Machine-learning estimates, not calculations

When Pm-3m FeCo(110) on Pmn21 TaIrTe4(001) is calculated with ML-r2SCAN+rVV10, the ideal work of separation is 1.44 J m-2.